Surrogate-model predictions

| crystal | space group | system | functional | result |
|---|---|---|---|---|
| 4H-SiC | - | Au dopant on a C site adjacent to a vanadium dopant on a Si site | ML-predicted HSE06 hybrid DFT | binding energy of the complex (Fermi energy at mid-gap, positive = bound) 1.81 eV |
| HfO2 | Pca21 | Mn on Hf's site next to Y on Hf's site | surrogate HSE06 hybrid DFT | binding energy of the complex ((Mn_Hf–Y_Hf)^0 formed from Mn_Hf^+ + Y_Hf^-, positive = bound) 0.29 eV |
| beta-Ga2O3 | C2/m | C dopant on an O site adjacent to a Cd dopant on a Ga site (C_O–Cd_Ga) | ML-estimated HSE06 hybrid DFT | binding energy of the complex ((C_O–Cd_Ga)^- formed from C_O^0 + Cd_Ga^-, positive = bound) -0.33 eV |
| monoclinic ZrO2 | P21/c | Sn on Zr's site next to Ta on Zr's site | ML-HSE06 hybrid DFT | binding energy of the complex ((Sn_Zr–Ta_Zr)^- formed from Sn_Zr^2- + Ta_Zr^+, positive = bound) 0.47 eV |